{"compound": "WN(0001)/SiO₂(101) (I-42d) interface", "method": "ML-r2SCAN+rVV10", "remark": "this method failed a lab check", "W_sep [J/m²]": 3.0}
{"compound": "Co₂Si(101)/Si(100) interface, coincidence cell 3", "method": "ML-r2SCAN+rVV10", "remark": "this method failed a lab check", "W_sep [J/m²]": 4.0}
{"compound": "I4/mmm WSi2(001) on Fm-3m YN(100)", "method": "ML-r2SCAN+rVV10", "remark": "this method failed a lab check", "W_sep [J/m²]": 2.0}
{"compound": "SrSn(001)/FeAs₂(101) interface", "method": "ML-r2SCAN+rVV10", "remark": "this method failed a lab check", "W_sep [J/m²]": 1.6}
{"compound": "bcc W(100)/KF(100) interface", "method": "ML-r2SCAN+rVV10", "remark": "this method failed a lab check", "W_sep [J/m²]": 0.6}
{"compound": "MgMoN₂(0001)/AlAs(110) interface, coincidence cell 2", "method": "ML-r2SCAN+rVV10", "remark": "this method failed a lab check", "W_sep [J/m²]": 1.2}
{"compound": "AlGa₃N₄(010) [wurtzite (11-20)]/Au(111) interface, coincidence cell 2", "method": "ML-r2SCAN+rVV10", "remark": "this method failed a lab check", "W_sep [J/m²]": 1.5}
{"compound": "CoB(001)/ZnAl₂Te₄(100) interface", "method": "ML-r2SCAN+rVV10", "remark": "this method failed a lab check", "W_sep [J/m²]": 1.3}
{"compound": "MoSi₂(101)/CuBSe₂(110) interface", "method": "ML-r2SCAN+rVV10", "remark": "this method failed a lab check", "W_sep [J/m²]": 1.2}
{"compound": "Pd₇Se₄(100)/δ-NbN(100) interface", "method": "ML-r2SCAN+rVV10", "remark": "this method failed a lab check", "W_sep [J/m²]": 2.0}
{"compound": "Fm-3m ZrN(100) on P63/mmc AgCoO2(0001)", "method": "ML-r2SCAN+rVV10", "remark": "this method failed a lab check", "W_sep [J/m²]": 2.1}
{"compound": "KAuO₂(010)/hexagonal Co(10-11) interface", "method": "ML-r2SCAN+rVV10", "remark": "this method failed a lab check", "W_sep [J/m²]": 0.5}
{"compound": "RbErO₂(10-14)/SnO₂(100) interface", "method": "ML-r2SCAN+rVV10", "remark": "this method failed a lab check", "W_sep [J/m²]": 0.9}
{"compound": "Nb(111)/CuGaSe₂(101) interface", "method": "ML-r2SCAN+rVV10", "remark": "this method failed a lab check", "W_sep [J/m²]": 2.7}
{"compound": "ZnSnP₂(100)/K₂HgO₂(001) interface", "method": "ML-r2SCAN+rVV10", "remark": "this method failed a lab check", "W_sep [J/m²]": 0.2}
{"compound": "P41212 TeO2(101) on R-3c GaF3(10-11)", "method": "ML-r2SCAN+rVV10", "remark": "this method failed a lab check", "W_sep [J/m²]": 1.0}
{"compound": "LaBO₃(101)/SrHfO₃(101) interface, coincidence cell 2", "method": "ML-r2SCAN+rVV10", "remark": "this method failed a lab check", "W_sep [J/m²]": 1.8}
{"compound": "CaCd₂Sb₂(0001)/Lu₂WO₆(101) interface, coincidence cell 2", "method": "ML-r2SCAN+rVV10", "remark": "this method failed a lab check", "W_sep [J/m²]": 0.6}
{"compound": "Na₂O(110)/BaAgP(10-10) interface", "method": "ML-r2SCAN+rVV10", "remark": "this method failed a lab check", "W_sep [J/m²]": 0.8}
{"compound": "Gd₃GaO₆(110)/Gd₃NbO₇(100) interface, coincidence cell 2", "method": "ML-r2SCAN+rVV10", "remark": "this method failed a lab check", "W_sep [J/m²]": 2.1}
{"compound": "YbHg(100)/ZnO(10-10) interface", "method": "ML-r2SCAN+rVV10", "remark": "this method failed a lab check", "W_sep [J/m²]": 2.5}
{"compound": "LaB₆(111)/Bi₂Te₃(0001) interface", "method": "ML-r2SCAN+rVV10", "remark": "this method failed a lab check", "W_sep [J/m²]": 0.4}
{"compound": "Fm-3m LiI(100) on Fd-3m Si(110)", "method": "ML-r2SCAN+rVV10", "remark": "this method failed a lab check", "W_sep [J/m²]": 0.5}
{"compound": "Fm-3m BaO(100) on Pm-3m ScAl3(100), fit 2", "method": "ML-r2SCAN+rVV10", "remark": "this method failed a lab check", "W_sep [J/m²]": 1.4}